Estimated by a model fitted to DFT

| Formula | Method | Remark | Work of separation [J/m²] |
|---|---|---|---|
| Fm-3m Li2Se(110) on P42/mnm RuIn3(101) | ML-estimated r²SCAN+rVV10 | - | 0.8 |
| R-3m CdCl2(0001) with a P6_322 BaAl2O4(10-10) overlayer | ML-estimated r²SCAN+rVV10 | - | 0.3 |
| F-43m CdTe(110) with an I-42d CuInS2(110) overlayer | ML-estimated r²SCAN+rVV10 | - | 0.4 |
| Ce(111)/Pd-terminated PdCoO2(0001) | ML-estimated r²SCAN+rVV10 | this method has passed no lab check, and failed one on pairs that react | 4.8 |
| Pnma SnSe(100) with a Pmmn Ag3Sn(021) overlayer | ML-estimated r²SCAN+rVV10 | this method failed a lab check: work of separation | 0.7 |
| P2_1/m HfSe3(001) with a Cmcm YGe3(010) overlayer | ML-estimated r²SCAN+rVV10 | this method failed a lab check: work of separation | 2.1 |
| Pm-3m TiIr3(110) on Pm-3n Mo3Ga(110) | ML-estimated r²SCAN+rVV10 | - | 6.4 |
| I4_1/amd YPO4(100) with a P4_2/mnm MgF2(100) overlayer | ML-estimated r²SCAN+rVV10 | - | 0.8 |
| RuAl(110) on TiAl-ended Ti3AlC(111) (antiperovskite structure) | ML-estimated r²SCAN+rVV10 | this method has passed no lab check, and failed one on pairs that react | 4.8 |
| Fd-3m LaRh2(110) with a Pm-3m NbIr3(110) overlayer | ML-estimated r²SCAN+rVV10 | - | 5 |
| Fm-3m BaO(100) with a Fm-3m TbTe(100) overlayer | ML-estimated r²SCAN+rVV10 | this method failed a lab check: work of separation | 0.5 |
| Pnma Ru4Si3(001) with a Fm-3m ThN(111) overlayer | ML-estimated r²SCAN+rVV10 | - | 3.9 |
| P4_12_12 TeO2(100) with an Im-3m Ta(100) overlayer | ML-estimated r²SCAN+rVV10 | this method failed a lab check: work of separation | 4.6 |
| F-43m CdSe(100) on Fm-3m CoO(100) | ML-estimated r²SCAN+rVV10 | - | 0.9 |
| R-3c InF3(01-12) with a P4_12_12 SiO2(101) overlayer | ML-estimated r²SCAN+rVV10 | - | 2.4 |
| RuAl(110)/Sn-terminated CaSnO3(010) | ML-estimated r²SCAN+rVV10 | this method failed a lab check: a work of adhesion's change between two substrates | 2.4 |
| Pnma ZrPtGe(001) with a P6_3/mmc Ru(0001) overlayer | ML-estimated r²SCAN+rVV10 | - | 4.1 |
| Im-3m Ir3Ge7(110) with a P6_3/m Nb3Te4(10-10) overlayer | ML-estimated r²SCAN+rVV10 | - | 1.5 |
| C2/m Ca3V2O8(201) with a P6_3/mmc Cd(0001) overlayer | ML-estimated r²SCAN+rVV10 | this method failed a lab check: work of separation | 0.5 |
| Pnma PtSi(100) on Pnma HfSi(001) | ML-estimated r²SCAN+rVV10 | - | 2.8 |
| P6_3mc CdSe(11-20) with an I4/mcm Ta5Si3(110) overlayer | ML-estimated r²SCAN+rVV10 | this method failed a lab check: work of separation | 2.2 |
| P-421c Pd4Se(110) on Fm-3m Au(100) | ML-estimated r²SCAN+rVV10 | - | 3.1 |
| Fm-3m Cs2PbCl6(111) with a P-3m1 ZrSe2(0001) overlayer | ML-estimated r²SCAN+rVV10 | - | 0.2 |
| I-42d CuGaSe2(101) with a Pm-3m FeCo(110) overlayer | ML-estimated r²SCAN+rVV10 | this method failed a lab check: work of separation | 1.9 |